Output of a DFT surrogate for possibly hypothetical materials (not simulated directly)

| crystal | space group | theory | formation energy [eV/atom] |
|---|---|---|---|
| Au16Be12Cd2Cu2Ir10La3 | Cm | ML-r²SCAN | -0.46 |
| Sb2Sc7Te2 | Imm2 | ML-r2SCAN+rVV10 | -0.96 |
| Ga6In2Mn | Cmmm | ML-r²SCAN | 0.04 |
| Ca2K2Te3 | C2/c | ML-r2SCAN+rVV10 | -1.54 |